Estimates for ideal, clean interfaces

Compound, Theory, Remark, Ideal work of separation [J/m²]
YNiSb(100)/indium arsenide (100), ML-predicted r2SCAN+rVV10, -, 2.19
Fd-3m ZrW2(110) on Ia-3 Dy2O3(110), ML-predicted r2SCAN+rVV10, this method failed a lab check: work of separation, 2.52
titanium disilicide (111) (Fddd)/TaNi2(110), ML-predicted r2SCAN+rVV10, -, 3.84
palladium(111)/strontium metaantimonate (11-20), ML-predicted r2SCAN+rVV10, this method failed a lab check: work of separation, 1.44